Q: What does ML-DFT-HSE06 give for AlAs₂Cd₂CsNaSb₃ (space group Fdd2)?
A: The estimated direct band gap is 1.1 eV.

Q: What does ML-DFT-r2SCAN give for SnV₃ (space group Pm3̄n) (remark: probably metallic, and in good metals electrons carry most of the heat)?
A: The minimum lattice thermal conductivity is 1.1 W/m-K.